Approximate values: calculated results with some random noise added.

The conduction-band edge of ZnS above that of Ba4Sb2O obtained with approximate r²SCAN+rVV10 with HSE06 band edges for the cubic ZnS(100)/Ba4Sb2O(001) interface is about 0.28 eV.
Based on approximate DFT-HSE06, the migration barrier in the (-1 0 2) plane for Sn_i diffusion in monoclinic hafnium oxide (charge state +4) is estimated at 2.45 eV.
With exchange and correlation described by approximate DFT-r2SCAN, the charge-state transition level (−4/−5) referenced to the VBM for C on Al's site next to a vacancy of Al in alpha-Al2O3 (R-3c) (remark: C_Al–v_Al(-4) may not be converged; C_Al–v_Al(-5) may not be converged) is about 6.30 eV.
Note on P42/mmc PtS(101) on R-3m NaHF2(01-12): conduction-band edge of PtS above that of NaHF2 with approximate r²SCAN+rVV10 with HSE06 band edges is -2.82 eV.
Density functional theory with approximate HSE06 (VASP, unrelaxed) puts the segregation energy relative to the bulk for an amorphous Ti0.50Si0.50 contact on Si (wide sample 5) with In in place of the Si atom at site 1 in the film (adjacent to 3 Ti and 3 Si) at about -0.80 eV.
As for the Bi2Te3/BiTeCl vdW heterojunction (remark: this method failed a lab check: barrier for holes), the valence-band edge of BiTeCl above that of Bi2Te3 with approximate r²SCAN+rVV10 with HSE06 band edges comes out at about -1.38 eV.
With exchange and correlation described by approximate r²SCAN with hybrid band edges, the CBO (LaPO4 relative to GaN) for amorphous LaPO4 on GaN (remark: a learned potential made the glass; this method failed a lab check: barrier for electrons) is about 3.36 eV.
The approximate DFT-HSE06 functional places the relative energy (In site in bulk-like InP vs. main interface site) for Ge substituting for Al or In at the In0.5Al0.5As/InP(001) interface (1.43·10¹⁴ at./cm²) at 0.1 eV.
Within the approximate DFT-r2SCAN approximation, the highest transition state energy for dopant hopping for Va_Al-mediated In_Al diffusion in zincblende aluminum arsenide (charge state -3) takes the value about 1.07 eV.
Estimated energy of segregation to the interface from within In0.5Ga0.5As for Te in place of As or P at the interface of In0.5Ga0.5As on InP(001) (1.43×10¹⁴ per cm²) (approximate DFT-HSE06): 0.0 eV.
System: In for Si in plane 1 (site 1, with 3 Ti and 3 Si as neighbours) at a contact of amorphous Ti0.50Si0.50 on Si, sample 11; functional: approximate HSE06 + SOC; segregation energy relative to the bulk: -1.52 eV.
Result for AgAlTe2(101) grown on Sr3GaN3(10-11), approximate r²SCAN+rVV10 level, work of separation W_sep: 0.96 J/m^2.
The binding energy of the complex for neutral pair from neutral constituents (> 0 is attractive) obtained with approximate DFT-HSE06 for a Ti-on-Hf substitution neighboring a La-on-Hf substitution in ordered Hf0.5Zr0.5O2 (Pc, no. 7, alloy with ordered site occupancy) is about 0.47 eV.
